Approximate values from a learned model for materials that may not exist (not simulated directly)

TiNi in contact with 6H-SiC (0001) / ML-r2SCAN with HSE06 band edges (remark: this method failed a lab check) / electron barrier height 0.83 eV
HfNi2Si2 in contact with InGaAs2 (110) / ML-r2SCAN with HSE06 band edges (remark: this method failed a lab check) / electron barrier height -0.11 eV
MoNi3 in contact with AlN (0001) / ML-r2SCAN with HSE06 band edges (remark: this method failed a lab check) / electron barrier height 2.74 eV
La on c-BN(110) / ML-r2SCAN with HSE06 band edges (remark: this method failed a lab check) / electron barrier height 2.59 eV
Ca5Ge3 on SiGe(001) / ML-r2SCAN with HSE06 band edges (remark: this method failed a lab check) / electron barrier height 0.61 eV
HfCo2 on H-terminated diamond(001) / ML-r2SCAN with HSE06 band edges (remark: this method failed a lab check) / electron barrier height 4.22 eV
MgGa2 in contact with AlN (0001) / ML-r2SCAN with HSE06 band edges (remark: this method failed a lab check) / electron barrier height 2.58 eV
LaSn3 on SiGe(110) / ML-r2SCAN with HSE06 band edges (remark: this method failed a lab check) / electron barrier height 0.78 eV